Within an ML model of a dielectric-dependent hybrid + SOC, the junction between SrZr$_{0.25}$Sn$_{0.75}$O$_3$ and KTaO$_3$ (substrate: Ba$_{0.5}$Sr$_{0.5}$TiO$_3$(001)) (remark: this method failed a lab check) is found to have a conduction-band edge of the second layer above that of the first layer of -1.46 eV.